# Machine-learning estimates for known or invented materials

With ML-PBEsol, we obtain for Pt3Fe5 (Cmmm, #65) an electrical resistivity at 300 K of 5.6 μΩ-cm. Calculations on EuCuS2 (R-3m, #166) with ML-PBEsol yield an electrical resistivity at 300 K of 67 μΩ-cm. With ML-r2SCAN, we obtain for Mn2Ta5Ge2 (Pnna, #52) an electrical resistivity at 300 K of 145 μΩ-cm. Calculations on ordered ZrSb0.5P0.5 (P63/mmc, #194) with ML-PBEsol yield an electrical resistivity at 300 K of 26.8 μΩ-cm. Calculations on TaScB3 (Cmcm, #63) with ML-PBEsol yield an electrical resistivity at 300 K of 10.5 μΩ-cm. With ML-r2SCAN, we obtain for FeNb7Ti2B2C8 (R3m, #160) an electrical resistivity at 300 K of 60 μΩ-cm. With ML-r2SCAN, we obtain for Cu5Rh3Sr2 (Ibam, #72) an electrical resistivity at 300 K of 38.2 μΩ-cm. Calculations on Bi5La9O5 (P4/n, #85) with ML-r2SCAN yield an electrical resistivity at 300 K of 75 μΩ-cm. Calculations on WTi4C4N (Cmcm, #63) with ML-r2SCAN yield an electrical resistivity at 300 K of 32.5 μΩ-cm. With ML-PBEsol with spin–orbit coupling, we obtain for WRe3C2 (R-3m) an electrical resistivity at 300 K of 23.2 μΩ-cm. With ML-r2SCAN, we obtain for Se4ZnGe7 (I-4m2, #119) an electrical resistivity at 300 K of 59 μΩ-cm. Calculations on BeScLaC2 (Pm, #6) with ML-PBEsol with spin–orbit coupling yield an electrical resistivity at 300 K of 63 μΩ-cm.